Approximate values: calculated results with some random noise added.

The approximate r²SCAN prediction for the ΔE_seg (bulk Si → interface) of Bi substituting for Ge or Si at the Si/Si0.75Ge0.25(001) interface (0.83×10¹⁴ per cm²) (remark: the alloy is an ordered stand-in) is about -0.02 eV.
The CBM of BaTiO3 relative to InSe that approximate r2SCAN+rVV10 with HSE06 band edges assigns to the tetragonal BaTiO3 (100)/InSe (0001) [P-6m2] interface is 0.29 eV.
The short answer is that the approximate r2SCAN+rVV10 interfacial work of separation for a film of body-centered cubic W (111) on hexagonal CuS (0001) is about 4.51 J/m^2.
As for Li-doped Ru at 700 K, the Gibbs free energy of grain boundary segregation with approximate r²SCAN comes out at -0.66 eV.
Question: For Zn_Al or Zn_Ga at the Al0.5Ga0.5As/GaAs(001) interface (1.56×10¹⁴ per cm²), what is the energy with respect to the principal interfacial site when replacing Ga in the eighth atomic plane of GaAs in approximate r²SCAN? Answer: about -0.07 eV.
The approximate HSE prediction for the pairing energy for E_F at the CBM (positive means attraction) of Cu_i–Ga_Si in c-Si is 0.3 eV.
Applied to O replacing As at the interface between In0.5Al0.5As and the In0.5Ga0.5As(001) substrate (1.44×10¹⁴ per cm²), approximate r²SCAN gives the interface segregation energy with respect to a bulk-like site in In0.5Al0.5As as about -0.1 eV.
